Compound, Space group, Case, Theory, Remark, Result
V2Ga5/H-terminated diamond(111) interface, -, -, ML-r²SCAN, -, interface energy 0.4 J/m²
Mn2MgC3O9, P31c, -, ML-r²SCAN, -, shear modulus 42 GPa
Zr6B2N, P4/m, -, ML-r²SCAN+rVV10, -, bulk modulus 146 GPa
Y3AlCuRh3Au3, Cmce, -, ML-r²SCAN, -, resistivity at 300 K 30 μΩ cm
Gd3Si5/CdSe(0001) interface, -, -, ML-r²SCAN, -, interface energy -1.0 J/m²
Rh3V4Mn5Cs3O24, Ibam, at a temperature of 300 K, ML-r²SCAN+U, -, isotopically pure lattice thermal conductivity 2.9 W/(m K)
La2BaO4, Fd-3m, N substituting for O, ML-r²SCAN with HSE06 band edges, further charges may be stable, transition level above valence band (0/-1) 2.3 eV
praseodymium phosphate, I4_1/amd, "P_Pr–Pr_P double antisite, charge: 0", ML-r²SCAN, -, energy to exchange two nearby atoms 9.0 eV